Learned estimates of DFT results for real and hypothetical materials

With ML-DFT (r2SCAN), we obtain for Ge1 Lu1 Ti1 (space group P4/nmm) an imaginary part of the interband dielectric function at 0.75 eV of 21.

Calculations on La1 N4 U2 Y1 (space group Imma) with ML-DFT (r2SCAN) yield an imaginary part of the interband dielectric function at 0.75 eV of 24.

With ML-DFT (r2SCAN), we obtain for NiCo2S4 (space group Fd-3m) an imaginary part of the interband dielectric function at 0.75 eV of 19.

Calculations on Mo20 Ti9 V6 (space group P6_3/m) with ML-DFT (r2SCAN) yield an imaginary part of the interband dielectric function at 0.75 eV of 74.

Calculations on Ti4NbN5 (space group C2/m) with ML-DFT (r2SCAN) yield an imaginary part of the interband dielectric function at 0.75 eV of 32.

With ML-DFT (r2SCAN), we obtain for Ag4 Ba3 Rh2 (space group C2/m) an imaginary part of the interband dielectric function at 0.75 eV of 25.

With ML-DFT (r2SCAN), we obtain for Cu1 La2 Pd6 (space group P-3m1) an imaginary part of the interband dielectric function at 0.75 eV of 19.

With ML-DFT (r2SCAN), we obtain for Au4 Cu2 Y1 (space group I4/mmm) an imaginary part of the interband dielectric function at 0.75 eV of 53.

With ML-DFT (r2SCAN), we obtain for YInCoIr (space group P4/nmm) an imaginary part of the interband dielectric function at 0.75 eV of 43.

With ML-DFT (r2SCAN), we obtain for Mo2 Sc1 (space group Fd-3m) an imaginary part of the interband dielectric function at 0.75 eV of 49.

With ML-DFT (r2SCAN), we obtain for Pt6AgSb (space group Fm-3m) an imaginary part of the interband dielectric function at 0.75 eV of 54.

Calculations on Au1 Ni1 Ta2 (space group P4mm) with ML-DFT (r2SCAN) yield an imaginary part of the interband dielectric function at 0.75 eV of 35.

Calculations on B1 La1 Ni2 Pt1 (space group Imma) with ML-DFT (r2SCAN) yield an imaginary part of the interband dielectric function at 0.75 eV of 45.

With ML-DFT (r2SCAN), we obtain for N1 Rh2 Zn4 (space group P2/m) an imaginary part of the interband dielectric function at 0.75 eV of 27.

With ML-r²SCAN+rVV10, we obtain for Ag3 Hg1 La1 Te9 Zn7 (space group P4/nmm) an imaginary part of the interband dielectric function at 0.75 eV of 2.0.

With ML-DFT (r2SCAN), we obtain for Au1 Hf1 Y1 (space group Imm2) an imaginary part of the interband dielectric function at 0.75 eV of 40.

Calculations on Ca3 Mg3 Zn2 (space group P-62m) with ML-DFT (r2SCAN) yield an imaginary part of the interband dielectric function at 0.75 eV of 47.

Calculations on B2 Pr1 Ru2 (space group I4/mmm) with ML-DFT (r2SCAN) yield an imaginary part of the interband dielectric function at 0.75 eV of 16.

With ML-DFT (r2SCAN), we obtain for Al1 Ge1 Pd2 (space group P2_1/m) an imaginary part of the interband dielectric function at 0.75 eV of 29.

Calculations on Fe3 Mg1 Pd4 (space group Pmmm) with ML-DFT (r2SCAN) yield an imaginary part of the interband dielectric function at 0.75 eV of 38.

Calculations on Ge2 Mg4 Sr1 (space group P4_2/mnm) with ML-DFT (r2SCAN) yield an imaginary part of the interband dielectric function at 0.75 eV of 23.

Calculations on Ni1 Pt6 Zn1 (space group P4/mmm) with ML-DFT (r2SCAN) yield an imaginary part of the interband dielectric function at 0.75 eV of 73.

Calculations on MgCaNi2Te2 (space group P-3m1) with ML-DFT (r2SCAN) yield an imaginary part of the interband dielectric function at 0.75 eV of 10.

With ML-DFT (r2SCAN), we obtain for Cu4 Ga1 Rh1 (space group F-43m) an imaginary part of the interband dielectric function at 0.75 eV of 56.